{"compound": "C (100) (Fd-3m) deposited on InGaAs2 (100) (P-4m2) [zincblende (110)]", "method": "ML-r2SCAN+rVV10 with HSE06 band edges", "valence offset (film less substrate) [eV]": -0.29}
{"compound": "Y2Mg2CuGe4Pt5", "space_group": "P4/mmm", "method": "ML-DFT (r2SCAN)", "plasma frequency [eV]": 4.64}
{"compound": "C9H6S8Pb2", "space_group": "P-1", "method": "ML-r2SCAN+rVV10", "energy of formation [eV/atom]": -0.02}
{"compound": "amorphous Si78Zr16B6 oxynitride with 16% N", "method": "ML-r2SCAN+rVV10", "remark": "a learned potential made the glass", "Young's modulus [GPa]": 85}